These calculated values have been blurred a little, so none is exact

formula	space group	system	theory	remark	result
bixbyite In2O3	Ia-3	C on O's site next to Mo on In's site	approximate HSE06	C_O–Mo_In(+6) has rearranged away from the named sites; C_O–Mo_In(+6) may not be converged; the host may rearrange around C_O–Mo_In(+6); the host may rearrange around C_O(+4); a level of C_O–Mo_In may be missing	association energy ((C_O–Mo_In)•••••• from C_O•••• + Mo_In••, energy cost of separating the pair) -2.57 eV
rock salt magnesium monoxide	-	Va_Mg center	approximate HSE06	-	(+1/+2) double donor level below the conduction band 6.61 eV